Machine-learning estimates, not calculations

Be migration by the interstitial mechanism in C [Fd-3m] (diamond-cubic, charge +2) was studied in surrogate HSE, where its migration barrier equals 1.34 eV.

Within ML-r²SCAN, migration of the lutetium interstitial in GaP (q = +3) is found to have a migration barrier of 1.67 eV.

Within estimated HSE, migration of the sulfur interstitial in LaAlO<sub>3</sub> [No. 167] (rhombohedral, q = +2) is found to have a migration barrier of 1.66 eV.

Vacancy-mediated selenium diffusion on the nitrogen sublattice in BN [No. 194] (hexagonal, q = +2) was studied in ML-predicted r²SCAN, where its migration barrier equals 5.5 eV.

Migration of the hydrogen interstitial in SiO<sub>2</sub> [No. 154] (α-quartz, q = +1) was studied in surrogate r²SCAN, where its migration barrier equals 0.46 eV.

Within ML-estimated r²SCAN, Cr migration by the interstitial mechanism in SiGe [F-43m] (ordered zinc-blende, charge +2) is found to have a migration barrier of 0.75 eV.

Vacancy-mediated phosphorus diffusion on the titanium sublattice in TiN was studied in estimated r²SCAN, where its migration barrier equals 3.68 eV.

Within estimated r²SCAN, vacancy-mediated rhenium diffusion on the aluminum sublattice in AlN (q = -2) is found to have a migration barrier of 2.84 eV.

Within ML-estimated HSE, migration of the tungsten interstitial in In<sub>2</sub>O<sub>3</sub> [No. 206] (bixbyite, q = +6) is found to have a migration barrier of 1.72 eV.

Vacancy-mediated zirconium diffusion on the calcium sublattice in CaF<sub>2</sub> [No. 225] (fluorite-type, q = -2) was studied in ML-estimated r²SCAN, where its migration barrier equals 2.39 eV.

Migration of the selenium interstitial in ZrSiO<sub>4</sub> [No. 141] (zircon-type, q = +4) was studied in surrogate r²SCAN, where its migration barrier equals 1.71 eV.

Within surrogate r²SCAN, vacancy-mediated iodine diffusion on the iridium sublattice in Ir is found to have a migration barrier of 2.32 eV.

Migration of the sulfur interstitial in SiC [No. 186] (4H, q = +1) was studied in surrogate r²SCAN, where its migration barrier equals 1.92 eV.

Within ML-predicted r²SCAN, vacancy-mediated antimony diffusion on the scandium sublattice in Sc<sub>2</sub>O<sub>3</sub> [No. 206] (bixbyite, q = -1) is found to have a migration barrier of 2.87 eV.

Within ML-estimated r²SCAN, vacancy-mediated iron diffusion on the tantalum sublattice in TaC [No. 225] (rock-salt) is found to have a migration barrier of 4.43 eV.

Migration of the scandium interstitial in LiTaO<sub>3</sub> [No. 161] (rhombohedral, q = +3) was studied in ML-r²SCAN, where its migration barrier equals 2.59 eV.